Estimated by a model fitted to DFT

Within ML-predicted hybrid DFT (HSE06), a pair made of a S atom occupying a C lattice site and a S atom occupying a C lattice site in 4H-carborundum (remark: shallow levels aren't counted) is found to have a charge-state transition level (+4/+2) referenced to the VBM of 1.51 eV. A pair made of a Mg atom occupying a Hf lattice site and the O self-interstitial in ferroelectric orthorhombic hafnium dioxide was studied in surrogate hybrid DFT (HSE06) (remark: shallow levels aren't counted), where its charge-state transition level (-2/-4) referenced to the VBM equals 2.72 eV. Within estimated hybrid DFT (HSE06), a pair made of a Ca atom occupying an Al lattice site and a vacancy on the Al sublattice in zinc-blende aluminium arsenide (#216) is found to have a pairing energy for neutral defects (> 0 is attractive) of 1.03 eV. Within ML-predicted hybrid DFT (HSE06), I on N's site next to a vacancy of N in BN (F-43m) (remark: shallow levels aren't counted) is found to have a charge-state transition level (+1/0) referenced to the VBM of 5.13 eV.